Estimates, from a fitted model

For each compound: ML-estimated band-gap energy [electronvolts]; ML-estimated high-frequency permittivity
Ba2FeSbO6, 2.13, 4.77
Ru0.9Ir0.1S2 (Pa-3), 1.33, 13.8
Cs1.6K0.4PtBr6, 1.77, 3.72
Cs2AgSmBr5.95I0.05, 3.76, 3.41
Ag2CaTa2O7, 3.33, 4.79
Co0.6Mn0.4S2, 0.93, 11.9
Na3.92Cu0.08ZnSi2Se6 (C2), 2.58, 4.61
Cd0.43Ca0.57O (Fm-3m), 3.55, 4.06
MgAg2SnSe4, 1.53, 6.6
SmAg2TlS3, 1.73, 7.8
CeSe2S6, 1.88, 5.8
BaSn0.97Fe0.03O3, 2.94, 4.27
CsSnAs, 0.63, 9.2
AlP0.3As0.7, 2.15, 7.9
FeCrF6, 3.15, 2.63
RbFe0.05Sb0.95Te2, 0.51, 10.8